These calculated values have been blurred a little, so none is exact.

The approximate HSE06 prediction for the metastable (2-/1-) defect level above the top of the valence band of a vacancy–W defect pair (V_Hf–W_Hf) in monoclinic hafnium oxide (P2_1/c) (remark: W_Hf–v_Hf can rearrange into a lower defect) is 1.6 eV.
In the approximate HSE06 + SOC description of the Al0.25Ga0.75As0.875P0.125/AlAs heterojunction on GaAs(001), the conduction band offset (AlAs relative to Al0.25Ga0.75As0.875P0.125) is about -0.19 eV.
Note on the ZnTe/CdSe0.5625S0.4375 heterojunction on ZnTe(001): valence band offset (ZnTe relative to CdS0.4375Se0.5625) with approximate HSE06 + SOC is 0.82 eV.
System: a Si–Ga defect pair (Si_As–Ga_As) in zinc-blende gallium arsenide (F-43m); functional: approximate HSE06; (0/1+) defect level above the top of the valence band: about 0.36 eV.
System: a vacancy–Ge defect pair (V_O–Ge_La) in hexagonal lanthanum oxide; functional: approximate PBE0; (1-/1+) defect level above the top of the valence band: about 4.6 eV.
In the case of a Ti–N defect pair (Ti_Mg–N_O) in rock-salt magnesium oxide, the pair binding energy (positive = bound) for (N_O-Ti_Mg)× formed from N_O′ + Ti_Mg• from approximate r2SCAN is 1.41 eV.
For V_O-mediated S_O diffusion in rhombohedral Al2O3 (alumina) (R-3c, corundum, charge state +2), we find the approximate r2SCAN highest transition state energy for dopant hopping to be 2.55 eV.
This section concerns V_Ru-mediated Ge_Ru diffusion in hexagonal Ru (ruthenium) (P6_3/mmc, hcp), whose E_form(vacancy) in approximate r2SCAN is 2.97 eV.
In the approximate r2SCAN description of interstitial oxygen at the interface of Si0.5Ge0.5 grown on (001)-oriented germanium (1.55×10¹⁴ cm⁻²) (remark: the alloy is an ordered stand-in), the band offset shift (Si0.5Ge0.5 − Ge) is 0.03 eV.
Based on approximate r2SCAN, the (1+/3+) defect level above the top of the valence band for a H–vacancy defect pair (H_i–V_S) in zinc-blende ZnS is estimated at about 0.0 eV.
Our approximate r2SCAN estimate of the lowest total energy found for defects 3.57 Å apart minus that of the nearest pair in the +1 charge state for a vacancy–Sc defect pair (V_O–Sc_Hf) in monoclinic hafnium oxide (P2_1/c) is 0.36 eV.
In the approximate HSE06 description of a Zn–C defect pair (Zn_Al–C_O) in alpha-alumina (R-3c), the pair binding energy (positive = bound) for neutral pair from neutral constituents is 2.63 eV.
